crystal; space group; system; method; remark; result
(0001)-oriented trigonal O₆RhSrTe surface; P312; from the bulk band edges; ML-r²SCAN; -; E_vac − E_VBM 3.5 eV
interface between a-Ca₂Er₂O₅ and InSb; -; -; ML-r2SCAN with hybrid band edges; "a learned potential made the glass; this method failed a lab check; 4f levels left out"; ΔEc (Ca₂Er₂O₅ relative to InSb) 2.9 eV